Estimated by a model fitted to DFT

When the nearest-neighbour pair of N on the O sublattice and a single P atom replacing O in monoclinic ZrO2 is calculated with ML-HSE06 (remark: shallow levels aren't counted), the energy of the +2/+1 transition below the conduction band bottom is 2.16 eV.